Formula; Functional; Remark; Wetting angle [°]
ZrN(001) covered by Pt(111); ML-r2SCAN+rVV10; this method failed a lab check; 21
Mg2SiO4(100) covered by Ag(111); ML-r2SCAN+rVV10; this method failed a lab check; 112